According to ML-r2SCAN+rVV10, a (112)-oriented surface of Ti3CO3 (C2/m) has a work function of 3.41 eV.